Compound & Symmetry & Functional & Im ε$_{inter}$ at ħω = 3 eV \\
\hline
ordered Al$_{0.8}$In$_{0.2}$Zn & P4/mmm & ML-DFT (r2SCAN) & 8.5 \\